# Neural-network predictions for possibly hypothetical materials (not simulated directly)

[ML-DD-r2SCANH with spin-orbit coupling] BaNO3F (space group P21/c): excess of the least direct gap over the band gap by DD-r2SCANH = 0.016 eV
[ML-DD-r2SCANH with spin-orbit coupling] Y3Mo2TlO12 (space group No. 3): excess of the least direct gap over the band gap by DD-r2SCANH = 0.042 eV
[ML-DD-r2SCANH with spin-orbit coupling] In2WO6 (space group No. 136): excess of the least direct gap over the band gap by DD-r2SCANH = 0.000 eV
[ML-DD-r2SCANH with spin-orbit coupling] RbBiBr4 (space group No. 15): excess of the least direct gap over the band gap by DD-r2SCANH = 0.032 eV
[ML-DD-r2SCANH with spin-orbit coupling] Zr3Sc4Fe2O15 (space group No. 2): excess of the least direct gap over the band gap by DD-r2SCANH = 0.029 eV
[ML-DD-r2SCANH with spin-orbit coupling] BaLaAgSe3 (space group No. 63): excess of the least direct gap over the band gap by DD-r2SCANH = 0.242 eV
[ML-DD-r2SCANH with spin-orbit coupling] PoSO4 (space group No. 2): excess of the least direct gap over the band gap by DD-r2SCANH = 0.154 eV
[ML-DD-r2SCANH with spin-orbit coupling] HfNiSn (hafnium nickel tin) (space group No. 216): excess of the least direct gap over the band gap by DD-r2SCANH = 0.868 eV
[ML-DD-r2SCANH with spin-orbit coupling] KMn3S2 (space group C2/m): excess of the least direct gap over the band gap by DD-r2SCANH = 0.077 eV
[ML-DD-r2SCANH with spin-orbit coupling] ZrTiSn (space group No. 216): excess of the least direct gap over the band gap by DD-r2SCANH = 0.125 eV
[ML-DD-r2SCANH with spin-orbit coupling] PbCrS4 (space group No. 88): excess of the least direct gap over the band gap by DD-r2SCANH = 0.095 eV
[ML-DD-r2SCANH with spin-orbit coupling] KLi3S2 (space group No. 164): excess of the least direct gap over the band gap by DD-r2SCANH = 0.376 eV
[ML-DD-r2SCANH with spin-orbit coupling] La2O3 (lanthanum oxide) (space group No. 62): excess of the least direct gap over the band gap by DD-r2SCANH = 0.018 eV
[ML-DD-r2SCANH with spin-orbit coupling] Sr2CrRe2O12 (space group No. 32): excess of the least direct gap over the band gap by DD-r2SCANH = 0.010 eV
[ML-DD-r2SCANH with spin-orbit coupling] Cr3WSeS3O16 (space group P1): excess of the least direct gap over the band gap by DD-r2SCANH = 0.039 eV
[ML-DD-r2SCANH with spin-orbit coupling] HgSb2S4 (space group No. 9): excess of the least direct gap over the band gap by DD-r2SCANH = 0.099 eV
[ML-DD-r2SCANH with spin-orbit coupling] Lu2HfO4Se (space group R-3m): excess of the least direct gap over the band gap by DD-r2SCANH = 0.004 eV
[ML-DD-r2SCANH] CaSn3O4 (space group No. 221): excess of the least direct gap over the band gap by DD-r2SCANH = 0.038 eV
[ML-DD-r2SCANH with spin-orbit coupling] Sc2Ag2HgAs2Se8 (space group No. 227): excess of the least direct gap over the band gap by DD-r2SCANH = 0.198 eV
[ML-DD-r2SCANH with spin-orbit coupling] P4Se3 (tetraphosphorus triselenide) (space group No. 62): excess of the least direct gap over the band gap by DD-r2SCANH = 0.048 eV
[ML-DD-r2SCANH with spin-orbit coupling] NaInSn2O6 (space group No. 15): excess of the least direct gap over the band gap by DD-r2SCANH = 0.013 eV
[ML-DD-r2SCANH with spin-orbit coupling] Ba3CaS4 (space group No. 47): excess of the least direct gap over the band gap by DD-r2SCANH = 0.013 eV
[ML-DD-r2SCANH with spin-orbit coupling] Ba2Ge3O6(TeO3)2 (space group No. 198): excess of the least direct gap over the band gap by DD-r2SCANH = 0.018 eV
[ML-DD-r2SCANH with spin-orbit coupling] NaPF6 (sodium hexafluorophosphate) (space group No. 148): excess of the least direct gap over the band gap by DD-r2SCANH = 0.009 eV